Calculated results with some random noise added

Q: What does approximate HSE give for As diffusing interstitially in zinc-blende ZnSe (singly positive)?
A: The three-dimensional migration energy is 0.91 eV.

Task: estimate the approximate r²SCAN result for diffusion of the S_Se-V_Se complex in bulk 2H-WSe2 (net charge 0).
Answer: E_mig within the (0 0 1) plane 3.8 eV

Task: estimate the approximate r²SCAN result for diffusion of the As_Te-V_Te complex in zinc-blende ZnTe (singly negative).
Answer: three-dimensional migration energy 2.27 eV

Q: What does approximate HSE give for Ge diffusing interstitially in zircon-type ZrSiO4 (net charge +4) (remark: r2SCAN's barrier changed by +0.51 eV from the smaller supercell to the larger, so it may not be converged in the cell's size)?
A: The migration energy barrier along the [0 0 1] direction is 1.21 eV.

Task: estimate the approximate HSE result for Ag diffusing interstitially in bulk 2H-WS2 (singly positive).
Answer: E_mig within the (0 0 1) plane 0.74 eV

Q: What does approximate r²SCAN give for diffusion of the In_Zn-V_Zn complex in zinc-blende ZnS (singly negative)?
A: The three-dimensional migration energy is 1.73 eV.

Task: estimate the approximate r²SCAN result for F diffusing interstitially in zinc-blende BAs (singly negative).
Answer: three-dimensional migration energy 0.65 eV

Task: estimate the approximate HSE result for diffusion of the S_O-V_O complex in rhombohedral LiTaO3 (doubly positive) (remark: The lowest form's or the saddle's largest moves, in the smaller cell and then in HSE06, add up to over 0.8 Å, so HSE06's value is less sure).
Answer: E_mig within the (0 0 1) plane 1.58 eV